Estimates for ideal, clean interfaces

Calculations on P63/mmc Os(0001) on F-43m InP(111)B with surrogate r²SCAN+rVV10 (remark: this method failed a lab check: work of separation) yield a work of separation of 3.39 J/m².
With surrogate r²SCAN+rVV10, we obtain for rhombohedral Al2O3(01-12) covered by Li3Sb(111) a work of separation of 1.07 J/m².
With surrogate r²SCAN+rVV10, we obtain for the Ag(111)–MgF2(110) (rutile structure) interface (remark: this method failed a lab check: a work of adhesion's change between two substrates) a work of separation of 0.49 J/m².
With surrogate r²SCAN+rVV10, we obtain for Ta4N5(001) covered by VTc(100) a work of separation of 5.52 J/m².
With surrogate r²SCAN+rVV10, we obtain for Cmc21 Sr2Nb2O7(010) on I4/mmm Sr3Ti2O7(001) a work of separation of 1.02 J/m².
Calculations on Co2AlSi2(0001) covered by Mo2C(101) with surrogate r²SCAN+rVV10 yield a work of separation of 3.85 J/m².
With surrogate r²SCAN+rVV10, we obtain for TaON(100) covered by Ba2OTe(001) a work of separation of 0.76 J/m².
Calculations on RbSmO2(10-14) covered by Mo5Si3(110) with surrogate r²SCAN+rVV10 (remark: this method failed a lab check: work of separation) yield a work of separation of 1.3 J/m².